Predictions of a model fitted to DFT.

[ML-r2SCAN+rVV10] C18H17FO2S (No. 2): estimated band gap E_g = 3.26 eV
[ML-r2SCAN] Ta7Si2C4 (No. 20): estimated band gap E_g = 0.00 eV
[ML-PBEsol] LaNiGe3 (No. 107): estimated band gap E_g = 0.00 eV
[ML-r2SCAN] In3Ga2Mo5O20F5 (No. 12): estimated band gap E_g = 3.85 eV
[ML-r2SCAN] ZnGeSb2 (No. 51): estimated band gap E_g = 0.00 eV
[ML-r2SCAN] Sc5Zn4Ag2Pd8Ru2 (No. 221): estimated band gap E_g = 0.00 eV
[ML-r2SCAN+rVV10] Ba2PdH4 (No. 139): estimated band gap E_g = 1.39 eV
[ML-r2SCAN+rVV10] Co2RhTa4Se12 (C2/m): estimated band gap E_g = 0.00 eV